Approximate values from a learned model for real and hypothetical materials

1. CaAl11 (I4_1/amd), (110) slab: ML-r2SCAN surface energy σ 0.9 J m-2